These calculated values have been blurred a little, so none is exact

The Al_Ga-V_Ga complex in wurtzite GaN was studied in approximate HSE06, where its +1/0 charge-state transition energy above the VBM equals 0.58 eV.
Within approximate HSE06, the La_Zr-Y_Hf pair in HfZrO4 (Pc) (an ordered alloy) is found to have a 0/-2 thermodynamic level (from VBM) of 1.57 eV.
Within approximate HSE06, the Sb_Si substitutional defect adjacent to Au substituting for Si in Si-I (remark: at or just beyond a band edge in HSE06) is found to have a -1/-2 thermodynamic level (from VBM) of 1.3 eV.
The 1NN complex of the Li interstitial with Sn on the Si sublattice in α-quartz SiO2 (P3221) was studied in approximate HSE06, where its +1/0 charge-state transition energy above the VBM equals 4.68 eV.
A nearest-neighbor pair of chlorine on the oxygen site and a carbon atom occupying an aluminum site in α-Al2O3 was studied in approximate HSE06 (remark: C_Al–Cl_O(-2) can rearrange into a lower defect; C_Al–Cl_O(-2) has rearranged away from the named sites; C_Al–Cl_O can rearrange into a lower defect), where its position of the 0/-2 level above the VBM equals 5.21 eV.
Within approximate HSE06, the Ti vacancy in rutile TiO2 (remark: sensitive to the host's soft mode; the host may rearrange around v_Ti(0)) is found to have a 0/-4 level relative to the VBM of 0.42 eV.
Within approximate HSE06, Ti occupying one Si site adjacent to substitutional P on the Si site in beta-Si3N4 (P63/m) (remark: some electrons of P_Si–Ti_Si(-4) may be the host's own; P_Si–Ti_Si(-4) may not be converged; some electrons of P_Si–Ti_Si(-5) may be the host's own; P_Si–Ti_Si(-5) may not be converged) is found to have a -4/-5 level relative to the VBM of 5.56 eV.
Within approximate HSE06, a vacancy on the oxygen site paired with a V_Ti vacancy in antiferrodistortive SrTiO3 (remark: sensitive to the host's soft mode; the perfect host can distort, which the reference lacks; the host may rearrange around v_O–v_Ti(+2); a lower state of v_O–v_Ti(+2) may be missing; the host may rearrange around v_O–v_Ti(+1)) is found to have a transition level above valence band (+2/+1) of 0.39 eV.
The N_O-Si_Hf complex in polar orthorhombic HfO2 was studied in approximate HSE06, where its position of the +3/+1 level above the VBM equals 2.37 eV.
N on O's site next to Ta on Zr's site in monoclinic ZrO2 was studied in approximate HSE06 (remark: N_O–Ta_Zr(+8) may not be converged; N_O–Ta_Zr(+6) may not be converged), where its +8/+6 level, VBM-referenced equals 0.17 eV.
The Zn vacancy in wurtzite ZnO (P63mc) was studied in approximate HSE06, where its E(-1/-2) − E_VBM equals 1.37 eV.
Within approximate HSE06, the first-neighbour pair formed by Hf on the Al sublattice and Ga substituting for Al in wurtzite AlN (P63mc) is found to have an energy of the +1/0 transition above the valence band top of 5.61 eV.